Calculated results with some random noise added

polar orthorhombic hafnium dioxide (Pca2₁), complex formed by Hf-site Si and Hf-site Al by approximate HSE06 → binding energy (positive if they attract) (Al_Hf(-1) + Si_Hf(-2) → Al_Hf–Si_Hf(-3)) 0.42 eV